Estimates, from a fitted model

Working with MgCdGeSe4? Remember its ML-estimated bandgap is 2.11 eV.
Chapter 3 focuses on Cs0.43Rb0.57SnI3 (Pnma), with an ML-estimated band gap of 1.71 eV.
-- ML-estimated energy gap of Sn0.04TePb0.96 is 0.50 eV
Typical ML-estimated band gap of CdNi2S4: 0.98 eV
Eu0.15La0.85BiFe2O6: ML-estimated fundamental band gap = 1.08 electron volts
Hint: H2Se has an ML-estimated bandgap of 4.46 eV.
Summary
Ti0.97Bi0.03S2
ML-estimated band gap: 0.71 eV
The accepted ML-estimated band gap of Cu2CdGeS2.8Se1.2 is 1.8 eV.
The ML-estimated bandgap of Te0.9As2Se2.1 is on the order of 1.0 eV.
For the model, EuTe0.2O0.8 gets an ML-estimated band gap of 1.5 eV.